Surrogate-model predictions

compound	symmetry	system	method	remark	result
monoclinic HfO$_{2}$	P2$_{1}$/c	Ba–P complex (Ba$_{Hf}$–P$_{O}$)	estimated HSE	shallow levels aren't counted	(1+/3+) CTL below the CBM 3.11 eV
InP	-	Hf–vacancy complex (Hf$_{In}$–Vac$_{P}$)	ML-predicted HSE	shallow levels aren't counted	(0/2+) CTL below the CBM 0.62 eV